# Approximate values from a learned model

C18H12O2NiS2 (P21/c) was studied in ML-r²SCAN+rVV10, where its effective mass of holes equals 6.3 m_e.
The (331) surface of Ni7Ge (Fm-3m) was studied in an ML model of the study of adsorption in HSE06+D4 (starting from r²SCAN's structures), where its HSE06-D4 adsorption energy of CO equals -2.23 eV.
The (0001) surface plane of rhombohedral Sb4Ta3 (R-3m, #166) was studied in ML-RPBE, where its COOH adsorption energy (RPBE) equals 0.14 eV.
Within ML-r²SCAN+rVV10 with HSE06 band edges, N on Te's site in AgAl3As2Te2 (P-4m2) (remark: further charges may be stable) is found to have a (0/-1) thermodynamic transition level above the valence band edge of 0.09 eV.
Within ML-HSE06 hybrid DFT, BiTiO4 (Cmcm) is found to have an estimated E_g of 0.00 eV.
rhombohedral Na6PoO6 (R-3, #148) was studied in ML-HSE06 hybrid DFT, where its estimated E_g equals 2.73 eV.
Within ML-r2SCAN meta-GGA, orthorhombic LiRaN (Pnma, #62) is found to have a bulk modulus B of 37.2 GPa.
Within ML-DFT (PBEsol), CrPd4 (I4/m) is found to have a bulk resistivity at room temperature of 39.5 μΩ·cm.
triclinic Co4Zr3O12 (P-1, #2) was studied in ML-r2SCAN meta-GGA, where its direction-averaged coefficient of linear thermal expansion (CLTE) at 300 K equals 6.5 ppm/K.
Within ML-r2SCAN meta-GGA, a stack with a mixed oxide of europium (50%) and radium (50%) between amorphous SiO2 and amorphous HfO2 at a coverage of 3.6×10¹⁴ cations/cm² (remark: a learned potential made the glass; this method failed a lab check; the HfO2 is largely crystalline) is found to have a threshold voltage shift ΔV_th of -0.863 V.
Within ML-DFT (PBEsol), Li2MgHg (F-43m) is found to have a bulk modulus B of 36.1 GPa.
A single Co ↔ Ni site swap in tetragonal Co4Ni2Au2Se13 (I41/acd, #142) (charge: 0) was studied in ML-r²SCAN+rVV10, where its site-exchange energy for two neighboring atoms equals 0.15 eV.